Machine-learning estimates, not calculations

P6/mmm CoSn(0001) grown on P6_3/mmc ruthenium(10-10) by ML-predicted r2SCAN+rVV10 → interface separation energy 4.59 J m⁻²
Al3Sc(111)–yttrium orthovanadate (100) (zircon structure) interface by ML-predicted r2SCAN+rVV10 (remark: this method failed a lab check: a work of adhesion's change between two substrates) → work of interfacial separation per unit area 1.1 J m⁻²
C2/m Ni3Sn4(100) on P63/mmc GaS(0001) by ML-predicted r2SCAN+rVV10 (remark: this method failed a lab check: work of separation) → interface separation energy 0.97 J m⁻²
P-4m2 InGaP2(100) [zincblende (110)] grown on P6_3/mmc silver aluminate (10-10) by ML-predicted r2SCAN+rVV10 → interface separation energy 0.82 J m⁻²
P213 CoSi(100) on P-3m1 SnS2(0001) by ML-predicted r2SCAN+rVV10 (remark: this method failed a lab check: work of separation) → interface separation energy 1.01 J m⁻²
P6_3/mmc Nb4AlC3(0001) grown on P-3m1 CaCd2Sb2(10-11) by ML-predicted r2SCAN+rVV10 (remark: this method failed a lab check: work of separation) → interface separation energy 2.19 J m⁻²
Pm-3m Ti3InN(100) grown on P4/mmm BaNb4O6(100) by ML-predicted r2SCAN+rVV10 → interface separation energy 4.74 J m⁻²
I4/mcm pentaniobium trisilicide (110) grown on Fm-3m vanadium dihydride (111) by ML-predicted r2SCAN+rVV10 → interface separation energy 3.34 J m⁻²
P6/mmm YCo5(0001) on P4/nmm ZrSiS(001) by ML-predicted r2SCAN+rVV10 → interface separation energy 2.11 J m⁻²
Pmmn copper monotelluride (001) grown on P4/nmm lead chlorofluoride (001) by ML-predicted r2SCAN+rVV10 (remark: this method failed a lab check: work of separation) → interface separation energy 0.27 J m⁻²
F-43m AlP(110) on R3c BiAlO3(11-20) by ML-predicted r2SCAN+rVV10 → interface separation energy 2.42 J m⁻²
CuZn(110) on GeO2(101) (rutile structure) by ML-predicted r2SCAN+rVV10 (remark: this method failed a lab check: a work of adhesion's change between two substrates) → work of interfacial separation per unit area 1.53 J m⁻²
P6_3/mmc lithium arsenide (0001) grown on R-3m aluminum carbide (0001) by ML-predicted r2SCAN+rVV10 → interface separation energy 0.66 J m⁻²
P6_3/mmc ruthenium(10-11) grown on P3_121 germanium dioxide (10-10) by ML-predicted r2SCAN+rVV10 (remark: this method failed a lab check: work of separation) → interface separation energy 2.96 J m⁻²
R-3 Mo3Te4(10-11) grown on Pm-3n trimolybdenum silicide (100) by ML-predicted r2SCAN+rVV10 → interface separation energy 2.36 J m⁻²
P4/mmm PdHg(111) grown on P6_3/mmc cobalt(0001) by ML-predicted r2SCAN+rVV10 → interface separation energy 2.82 J m⁻²
Pm-3m HfIr3(100) grown on P4/mmm platinum manganese (001) by ML-predicted r2SCAN+rVV10 → interface separation energy 6.21 J m⁻²
I4/m Ti5Te4(100) grown on P2_1/c molybdenum dioxide (010) by ML-predicted r2SCAN+rVV10 → interface separation energy 0.72 J m⁻²
Pna2_1 bismuth indate (110) grown on Pbcm CaNb2O4(100) by ML-predicted r2SCAN+rVV10 → interface separation energy 1.19 J m⁻²
Fd-3m YIr2(110) grown on C2/c Cu6Sn5(001) by ML-predicted r2SCAN+rVV10 → interface separation energy 3.4 J m⁻²
P6_3/mcm Zr5Si3(0001) grown on F-43m indium phosphide (111)A by ML-predicted r2SCAN+rVV10 (remark: this method failed a lab check: work of separation) → interface separation energy 2.83 J m⁻²
I4/mmm zirconium dihydride (101) grown on Fm-3m strontium oxide (100) by ML-predicted r2SCAN+rVV10 (remark: this method failed a lab check: work of separation) → interface separation energy 0.52 J m⁻²
P21/m TaSe3(10-1) on Pm-3m CsBr(110) by ML-predicted r2SCAN+rVV10 (remark: this method failed a lab check: work of separation) → interface separation energy 0.25 J m⁻²
Pm-3m YMg(111) grown on I4/mcm titanium diantimonide (112) by ML-predicted r2SCAN+rVV10 → interface separation energy 2.61 J m⁻²
Fm-3m lanthanum monoselenide (100) grown on Fm-3m gold(111) by ML-predicted r2SCAN+rVV10 → interface separation energy 1.99 J m⁻²
P6/mmm LaZn5(11-21) grown on P6/mmm SrPd5(10-10) by ML-predicted r2SCAN+rVV10 → interface separation energy 3.75 J m⁻²
P63/mmc Mo2GaC(10-10) on I4/mcm CoSn2(110) by ML-predicted r2SCAN+rVV10 → interface separation energy 1.8 J m⁻²
Pm-3m trinickel silicide (111) grown on Pm-3m TmIn3(111) by ML-predicted r2SCAN+rVV10 → interface separation energy 2.79 J m⁻²
I4/m Zr5Te4(100) on Fm-3m Al(110) by ML-predicted r2SCAN+rVV10 → interface separation energy 0.7 J m⁻²
Fm-3m gold(100) grown on Im-3m sodium(100) by ML-predicted r2SCAN+rVV10 → interface separation energy 1.71 J m⁻²
Pnma palladium monogermanide (011) grown on I4/mcm silver tetrafluoroaurate (100) by ML-predicted r2SCAN+rVV10 (remark: this method failed a lab check: work of separation) → interface separation energy 1.73 J m⁻²
P6_3/mcm Zr5Ge3(0001) grown on Fm-3m diiridium phosphide (111) by ML-predicted r2SCAN+rVV10 → interface separation energy 4.05 J m⁻²